Estimated by a model fitted to DFT

monoclinic hafnium(IV) oxide, vanadium hopping between interstitial positions, neutral charge state
functional: surrogate HSE06
migration barrier: 2.74 eV

zircon-type hafnium(IV) silicate, Al hopping between interstitial positions, 1- charge state
functional: ML-predicted r2SCAN
migration barrier: 0.99 eV